Approximate values from a learned model for known or invented materials (not simulated directly):

Formula, Symmetry, Case, Method, Result
Ba₃SrGe₂O₈, R3m, -, ML-r²SCAN, direction-averaged phonon thermal conductivity of the isotopically pure crystal at 300 K from the Boltzmann transport equation with r2SCAN 0.90 W/m-K
Y₆AuZn₅, Cmmm, (130) slab, ML-r²SCAN, surface energy 1.25 J/m²